# Machine-learning estimates for materials that may not exist

compound & symmetry & system & functional & remark & ε(1+/0) − Ev [eV] \\
\hline
palmierite (lead potassium sulfate) & - & Ba_K center & ML-r²SCAN with HSE06 band edges & further charges may be stable & 5.05 \\
NiSc2O4 & Fd-3m, no. 227 & Sc_i center & ML-DD-RSH-CAM & further charges may be stable & 5.49 \\